formula, symmetry, case, functional, remark, "defect's formation energy in mid-gap, under the growth that favours it [eV]"
potassium yttrium cadmium sulfide KYCd2S4, "R3m, rhombohedral", P dopant on a S site (P_S), "an ML model of the study of a defect (r2SCAN+rVV10, against HSE06's band edges, with one trapped carrier's self-interaction removed)", further charges may be stable, 1.14